Estimates from a network trained on simulations for possibly hypothetical materials (not first-principles results)

Calculations on Ba2TiO4 (barium orthotitanate) in Pnma with ML-r2SCANh yield a formation enthalpy of -3.29 eV atom⁻¹. With ML-r2SCAN with HSE06 band edges, we obtain for Ra vacancy in RaAgSeF in P4/nmm (in the growth that favours it most) (remark: further charges may be stable) a defect formation energy E^f for a mid-gap Fermi level of 0.68 eV. With ML-r2SCAN on a learned potential's paths, we obtain for O vacancy migration in La4SrGa3O12 in P-1 (path: the easiest) an Em of 0.77 eV. Calculations on YMo(BO3)2 in R-3 with ML-r2SCAN, quasi-harmonic to first order yield a mean linear thermal expansion coefficient at 300 K from r2SCAN of 2.9 ppm/°C. With ML-r2SCAN+rVV10, we obtain for Ag (001) on Mo-terminated A15-structured Mo3Si (001) (remark: this method failed a lab check) an interface separation energy of 2.50 J m⁻². With ML-r²SCAN, we obtain for a (001)-oriented Hf4Cu3Y8 surface in P-4m2 an oxygen adsorption energy calculated with the r²SCAN functional of -3.66 eV. Calculations on Sr5CaMg in P4/mmm with ML-r²SCAN yield a plasma energy of 2.43 eV. With ML-r2SCAN+rVV10 with HSE06 band edges, we obtain for Pbam Ca2SnO4 (101) on an I-42m Cu2HgGeS4 (110) substrate a valence band lineup (Ca2SnO4 measured from Cu2HgGeS4) of -1.90 eV.